According to ML-r2SCAN+rVV10, C20H15NO3 in P-1 has an effective mass of electrons of 7.5 mₑ.
At the ML-r2SCAN level, Ag₂Se₄O₁₁ in #2 shows an effective mass of electrons of 2.49 mₑ.
According to ML-r2SCAN, Cu3Sc2GaO6 in C2/m has an effective mass of electrons of 0.68 mₑ.
According to ML-r2SCAN+U+rVV10, MnScInBr₆ in #149 has an effective mass of electrons of 4.0 mₑ.
At the ML-r2SCAN+rVV10 level, Cs₂CuBr₃ in #15 shows an effective mass of electrons of 0.39 mₑ.
At the ML-r2SCAN level, K₃AlTi₂O₇ in #15 shows an effective mass of electrons of 7.9 mₑ.
According to ML-r2SCAN+rVV10, RbCl2 in Pnna has an effective mass of electrons of 5.8 mₑ.
At the ML-r2SCAN level, MnTi₄O₁₀ in #88 shows an effective mass of electrons of 3.9 mₑ.
According to ML-r2SCAN+rVV10, C₁₁H₁₁NO₅Mg in #2 has an effective mass of electrons of 7.3 mₑ.
At the ML-r2SCAN+rVV10 level, TlBi₃Te₂I₆ in #2 shows an effective mass of electrons of 0.44 mₑ.
According to ML-r2SCAN+rVV10, Al(NH₃)₂Br₃ in #12 has an effective mass of electrons of 0.38 mₑ.
According to ML-r2SCAN, TlPaZrO5 in C2/c has an effective mass of electrons of 19.5 mₑ.